ZrTe2 contact to single-layer BiOCl | ML-r²SCAN+rVV10 | work of adhesion W_adh for rigid separation 0.21 J m-2
Sn (101) contact to single-layer SnSe | ML-r²SCAN+rVV10 | work of adhesion W_adh for rigid separation 0.54 J m-2
Zn (10-10) contact to single-layer TiS3 | ML-r²SCAN+rVV10 | work of adhesion W_adh for rigid separation 0.45 J m-2
monolayer TiS3 on Rh(100) | ML-r²SCAN+rVV10 | work of adhesion W_adh for rigid separation 3.23 J m-2
Td-MoTe2 contact to single-layer MoSSe (S side down) | ML-r²SCAN+rVV10 | work of adhesion W_adh for rigid separation 0.28 J m-2
ZrSiS contact to single-layer Bi2Se3 | ML-r²SCAN+rVV10 | work of adhesion W_adh for rigid separation 0.30 J m-2
RhTe2 contact to single-layer HfS2 | ML-r²SCAN+rVV10 | work of adhesion W_adh for rigid separation 0.26 J m-2
CuZn (110) contact to single-layer SnS | ML-r²SCAN+rVV10 | work of adhesion W_adh for rigid separation 0.82 J m-2
monolayer HfS2 on NbSe2 | ML-r²SCAN+rVV10 | work of adhesion W_adh for rigid separation 0.26 J m-2
Zr (10-10) contact to single-layer MoS2 | ML-r²SCAN+rVV10 | work of adhesion W_adh for rigid separation 3.11 J m-2
monolayer Bi2Te3 on Pd(100) | ML-r²SCAN+rVV10 | work of adhesion W_adh for rigid separation 2.42 J m-2
WSi2 (110) contact to single-layer α-In2Se3 (tetrahedral In down) | ML-r²SCAN+rVV10 | work of adhesion W_adh for rigid separation 1.67 J m-2
Bi (01-12) contact to single-layer GeSe | ML-r²SCAN+rVV10 | work of adhesion W_adh for rigid separation 0.44 J m-2
AuIn2 (111) contact to single-layer HfSe2 | ML-r²SCAN+rVV10 | work of adhesion W_adh for rigid separation 0.48 J m-2
AuIn2 (111) contact to single-layer ZrSe2 | ML-r²SCAN+rVV10 | work of adhesion W_adh for rigid separation 0.57 J m-2
Co (0001) contact to single-layer PtTe2 | ML-r²SCAN+rVV10 | work of adhesion W_adh for rigid separation 1.52 J m-2
PdTe2 contact to single-layer ZrS3 | ML-r²SCAN+rVV10 | work of adhesion W_adh for rigid separation 0.29 J m-2
ZrSiSe contact to single-layer BiOCl | ML-r²SCAN+rVV10 | work of adhesion W_adh for rigid separation 0.22 J m-2
monolayer ZrNCl on NbSe2 | ML-r²SCAN+rVV10 | work of adhesion W_adh for rigid separation 0.23 J m-2
WSi2 (110) contact to single-layer SnSe | ML-r²SCAN+rVV10 | work of adhesion W_adh for rigid separation 1.54 J m-2
NbC (100) contact to single-layer MoSi2N4 | ML-r²SCAN+rVV10 | work of adhesion W_adh for rigid separation 0.46 J m-2
Zn (0001) contact to single-layer Bi2Se3 | ML-r²SCAN+rVV10 | work of adhesion W_adh for rigid separation 0.45 J m-2
monolayer GaSe on Re(0001) | ML-r²SCAN+rVV10 | work of adhesion W_adh for rigid separation 1.00 J m-2
Co (0001) contact to single-layer PdS2 | ML-r²SCAN+rVV10 | work of adhesion W_adh for rigid separation 2.22 J m-2
VSe2 contact to single-layer MoSSe (S side down) | ML-r²SCAN+rVV10 | work of adhesion W_adh for rigid separation 0.31 J m-2
HfTe2 contact to single-layer HfS2 | ML-r²SCAN+rVV10 | work of adhesion W_adh for rigid separation 0.22 J m-2
Al (110) contact to single-layer BiOBr | ML-r²SCAN+rVV10 | work of adhesion W_adh for rigid separation 0.31 J m-2
RuAl (110) contact to single-layer WSi2N4 | ML-r²SCAN+rVV10 | work of adhesion W_adh for rigid separation 0.41 J m-2
NbSe2 contact to single-layer Bi2Te3 | ML-r²SCAN+rVV10 | work of adhesion W_adh for rigid separation 0.28 J m-2
Ru (10-10) contact to single-layer InSe | ML-r²SCAN+rVV10 | work of adhesion W_adh for rigid separation 3.72 J m-2
Re (10-10) contact to single-layer GaSe | ML-r²SCAN+rVV10 | work of adhesion W_adh for rigid separation 2.01 J m-2
In (001) contact to single-layer MoSSe (Se side down) | ML-r²SCAN+rVV10 | work of adhesion W_adh for rigid separation 0.41 J m-2